Surrogate-model predictions for materials that may not exist (not simulated directly).

When CsCl-type TmTl(111) on orthorhombic Ba₅Sb₄(201) is calculated with ML-r²SCAN+rVV10 with HSE06 band edges (remark: this method failed a lab check; 4f levels left out), the electron barrier is 0.18 eV.

When orthorhombic CuTe(001) on monoclinic V₂Se₉(110) is calculated with ML-r²SCAN+rVV10 with HSE06 band edges (remark: this method failed a lab check), the electron barrier is 0.78 eV.

When L21 Co₂FeAl(100) on cubic Si(100) is calculated with ML-r²SCAN+rVV10 with HSE06 band edges (remark: this method failed a lab check), the electron barrier is 0.57 eV.

We ran ML-r²SCAN+rVV10 with HSE06 band edges on tetragonal Ni₃P(110) on α-CdP₂(110) (remark: this method failed a lab check) and found that its electron barrier is 1.20 eV.

We ran ML-r²SCAN+rVV10 with HSE06 band edges on cubic LaPd₃(111) on trigonal La₂O₃(0001) (remark: this method failed a lab check) and found that its electron barrier is 1.92 eV.

We ran ML-r²SCAN+rVV10 with HSE06 band edges on cubic AcH₂(111) on tetragonal PbF₄(001) (remark: this method failed a lab check) and found that its electron barrier is -0.05 eV.

When Fm-3m TaN(100) on R-3m SrCN2(01-12), fit 2 is calculated with ML-r²SCAN+rVV10 with HSE06 band edges (remark: this method failed a lab check), the electron barrier is 1.03 eV.

We ran ML-r²SCAN+rVV10 with HSE06 band edges on cubic LaSn₃(100) on monoclinic Ga₂O₃(100) (remark: this method failed a lab check) and found that its electron barrier is -0.01 eV.

When Fm-3m Co(110) on R3m Sb2TeSe2(0001) is calculated with ML-r²SCAN+rVV10 with HSE06 band edges (remark: this method failed a lab check), the electron barrier is -0.12 eV.

We ran ML-r²SCAN+rVV10 with HSE06 band edges on hcp Er(101̄1) on tetragonal ZnGa₂S₄(100) (remark: this method failed a lab check; 4f levels left out) and found that its electron barrier is 1.03 eV.

We ran ML-r²SCAN+rVV10 with HSE06 band edges on cubic ScAl₃(110) on orthorhombic Ca₂SiO₄(100) (remark: this method failed a lab check) and found that its electron barrier is 1.30 eV.

When Fm-3m PrH2(111) on P63mc CdS(10-10) is calculated with ML-r²SCAN+rVV10 with HSE06 band edges (remark: this method failed a lab check; 4f levels left out), the electron barrier is -0.09 eV.